Surrogate-model predictions for real and hypothetical materials

Rb2LiTlCl6 in Fm-3m / ML-r2SCAN+rVV10 / effective mass (holes): 1.85 m₀
As10H12BrNTe2 in P21 / ML-r2SCAN+rVV10 / effective mass (holes): 2.42 m₀
Nd2Ti3O9 in P21 / ML-r2SCAN meta-GGA / effective mass (holes): 5.3 m₀
Na7CaSm7As7H9 in P-43m / ML-r2SCAN meta-GGA / effective mass (holes): 0.50 m₀
KYBeZnBr6Cl2 in C2/c / ML-r2SCAN+rVV10 / effective mass (holes): 4.5 m₀
KLu2TlTe4 in R-3m / ML-r2SCAN meta-GGA / effective mass (holes): 0.36 m₀
CuGaMoO5 in Pca21 / ML-r2SCAN meta-GGA / effective mass (holes): 8.0 m₀
Sr2HgSe3 in Cc / ML-r2SCAN+rVV10 / effective mass (holes): 1.14 m₀